Task: estimate the ML-r2SCAN+rVV10 with HSE06 band edges result for monolayer WSSe (S side down) on Sb(0001) (remark: this method failed a lab check).
Answer: electron injection barrier 0.26 eV

Task: estimate the ML-r2SCAN+rVV10 with HSE06 band edges result for Zn(10-10)/1L-antimonene (remark: this method failed a lab check).
Answer: electron injection barrier 0.79 eV

Q: What does ML-r2SCAN+rVV10 with HSE06 band edges give for monolayer α-In2Se3 (octahedral In down) on NbS2 (remark: this method failed a lab check)?
A: The electron injection barrier is 0.71 eV.

Q: What does ML-r2SCAN+rVV10 with HSE06 band edges give for Zr(0001)/1L-phosphorene (remark: this method failed a lab check)?
A: The electron injection barrier is 0.80 eV.